Formula	Functional	Remark	Result
ScAuSn(110)/tetragonal ZrO₂(001) heterostructure	ML-r2SCAN+rVV10 with HSE06 band edges	-	valence band discontinuity ΔEv (positive if higher in the film) 4.73 eV
NbP(101) deposited on AuSn₄(010), lattice match 2	ML-r2SCAN+rVV10	this method failed a lab check	work of separation W_sep 1.78 J/m²